Surrogate-model predictions

Compound & Symmetry & System & Method & Remark & Result \\
\hline
α-quartz O2Si & P3_221, no. 154 & Be_Si–N_O pair & ML-HSE06 hybrid DFT & shallow levels aren't counted & (2−/−) level relative to the valence band maximum 4.77 eV \\
baddeleyite (O2Zr) & - & V_O–C_i pair & ML-predicted HSE06 hybrid DFT & - & binding energy Eb (EF at the CBM, positive if bound) 1.23 eV \\
diamond cubic Si & - & Ag_Si–Ba_Si pair & ML-predicted HSE06 hybrid DFT & - & binding energy Eb (neutral defects, positive if bound) 2.31 eV \\
2H-MoS2 & P63/mmc & Ca on Mo's site next to Si on S's site & ML-HSE06 hybrid DFT & shallow levels aren't counted & (2−/−) level relative to the valence band maximum 1.09 eV \\
monoclinic HfO2 & P21/c & P on O's site next to a vacancy of Hf & ML-estimated HSE06 hybrid DFT & - & binding energy Eb (P_O (q = +3) + V_Hf (q = -2) ⇌ (P_O-V_Hf) (q = +1), positive if bound) 7.21 eV \\
theta-Al2O3 & C2/m, no. 12 & La_Al–Ni_Al pair & ML-HSE06 hybrid DFT & - & binding energy Eb (La_Al (q = 0) + Ni_Al (q = +1) ⇌ (La_Al-Ni_Al) (q = +1), positive if bound) 0.54 eV \\
Y2O3 & Ia-3 & Au migration by the interstitial mechanism, bixbyite, charge +3 & ML-predicted r2SCAN meta-GGA & - & migration barrier 1.41 eV \\
3C-SiC & F-43m & As on Si's site next to O on Si's site & ML-estimated HSE06 hybrid DFT & shallow levels aren't counted & (2+/3+) level relative to the valence band maximum 0.16 eV \\
cubic In2O3 & - & Ag_In–Sc_In pair & ML-HSE06 hybrid DFT & - & binding energy Eb (Fermi level at the host's own trapped hole's level, positive if bound) 0.07 eV \\
GeO2 & P3_121, no. 152 & H_i diffusion, α-quartz, q=-1 & ML-estimated HSE06 hybrid DFT & - & migration barrier 0.63 eV \\
wurtzite OZn & P6_3mc, no. 186 & S_O–Ta_Zn pair & ML-HSE06 hybrid DFT & shallow levels aren't counted & (+/2+) level relative to the valence band maximum 2.11 eV \\
fluorite CaF2 & - & Al_Ca–I_F pair & ML-predicted HSE06 hybrid DFT & - & binding energy Eb (neutral defects, positive if bound) 1.66 eV \\
Cu2O & Pn-3m & W on Cu's site next to a vacancy of O & ML-estimated HSE06 hybrid DFT & - & binding energy Eb (EF at midgap, positive if bound) 0.07 eV \\
HfO4Zr & Pc, no. 7 & Be_Zr–Sc_Hf pair, modeled as an ordered alloy & ML-HSE06 hybrid DFT & shallow levels aren't counted & (0/+) level relative to the valence band maximum 0.9 eV \\
HfO4Si & I4_1/amd, no. 141 & Pd_i diffusion, zircon-type, q=+3 & surrogate r2SCAN meta-GGA & - & migration barrier 0.9 eV \\
zinc-blende GaAs & F-43m & Fe on Ga's site next to Ge on Ga's site & ML-predicted HSE06 hybrid DFT & - & binding energy Eb (Fe_Ga (q = -1) + Ge_Ga (q = +1) ⇌ (Fe_Ga-Ge_Ga) (q = 0), positive if bound) 0.31 eV \\
N2OSi2 & Cmc2_1, no. 36 & Ge_Si–Si_N pair & surrogate HSE06 hybrid DFT & - & binding energy Eb (EF at the VBM, positive if bound) 2.23 eV \\
rhombohedral AlLaO3 & - & Sn_La–Cu_i pair & surrogate HSE06 hybrid DFT & shallow levels aren't counted & (2+/3+) level's depth below the conduction band minimum 3.24 eV \\
As2GaIn & P-4m2, no. 115 & Mo_i diffusion, ordered zinc-blende, q=+4 & ML-estimated HSE06 hybrid DFT & - & migration barrier 1.42 eV \\
AlN & P6_3mc, no. 186 & Cd_i diffusion, wurtzite, q=0 & surrogate r2SCAN meta-GGA & - & migration barrier 0.49 eV \\
zinc-blende GeSi & - & Ge_Si–Be_i pair, modeled as an ordered alloy & surrogate HSE06 hybrid DFT & - & binding energy Eb (Ge_Si (q = 0) + Be_i (q = 0) ⇌ (Ge_Si-Be_i) (q = 0), positive if bound) 0.21 eV \\
zinc-blende InP & F-43m & Sc on In's site next to interstitial Mn & ML-estimated HSE06 hybrid DFT & - & binding energy Eb (Sc_In (q = 0) + Mn_i (q = +2) ⇌ (Sc_In-Mn_i) (q = +2), positive if bound) 0.18 eV \\
diamond-cubic Ge & Fd-3m & P on Ge's site next to interstitial Li & surrogate HSE06 hybrid DFT & - & binding energy Eb (P_Ge (q = +1) + Li_i (q = +1) ⇌ (P_Ge-Li_i) (q = +2), positive if bound) -0.38 eV \\
zinc-blende GaP & F-43m & S on P's site next to interstitial Co & surrogate HSE06 hybrid DFT & - & binding energy Eb (S_P (q = +1) + Co_i (q = -1) ⇌ (S_P-Co_i) (q = 0), positive if bound) 0.61 eV \\
beta-Ga2O3 & C2/m & Be on Ga's site next to Mo on Ga's site & estimated HSE06 hybrid DFT & - & binding energy Eb (Be_Ga (q = -1) + Mo_Ga (q = +1) ⇌ (Be_Ga-Mo_Ga) (q = 0), positive if bound) 0.55 eV \\
rutile SnO2 & P42/mnm & N on O's site next to Se on O's site & ML-estimated HSE06 hybrid DFT & - & binding energy Eb (N_O (q = -1) + Se_O (q = 0) ⇌ (N_O-Se_O) (q = -1), positive if bound) 0.14 eV \\
zinc-blende SZn & F-43m, no. 216 & C_S–O_S pair & surrogate HSE06 hybrid DFT & - & binding energy Eb (C_S (q = +2) + O_S (q = 0) ⇌ (C_S-O_S) (q = +2), positive if bound) 0.41 eV \\
α-GaN & - & Si_Ga–C_i pair & ML-predicted HSE06 hybrid DFT & shallow levels aren't counted & (2+/3+) level relative to the valence band maximum 0.56 eV \\
hexagonal La2O3 & P-3m1 & vacancy of O next to interstitial Mn & ML-predicted HSE06 hybrid DFT & shallow levels aren't counted & (3+/4+) level relative to the valence band maximum 2.28 eV \\